Output of a DFT surrogate.

TlIn5S7 in P21/m, (101) surface by ML-r2SCAN → ionization potential (IP) 5.3 eV
amorphous Si50Cu50 oxide by ML-r²SCAN+rVV10 (remark: a learned potential made the glass) → energy of formation -2.3 eV/atom
monolayer WSe2 on Pt(111) by ML-r²SCAN+rVV10 with HSE06 band edges (remark: this method failed a lab check) → ΦBn 1.2 eV
calcium orthovanadate in R-3m, no. 166 by ML-G0W0 with spin-orbit coupling → estimated bandgap 5.9 eV